A fitted model's guesses for known or invented materials

amorphous Ge0.16Si0.34Te0.19Se0.31 by ML-HSE06 hybrid DFT (remark: a learned potential made the glass) -> estimated Eg excluding tail states 1.91 eV
SrCa3Te3PtO12 [P21] by ML-r2SCAN meta-GGA -> bulk modulus B0 54 GPa
Zr2Ta6TiAl3N12 [I4/mmm] by ML-r2SCAN, quasi-harmonic to first order -> r2SCAN-calculated average linear thermal expansivity at T = 300 K 6.5 ppm/°C
BaYIO6 [P312] by ML-HSE06 hybrid DFT -> estimated band gap 4.28 eV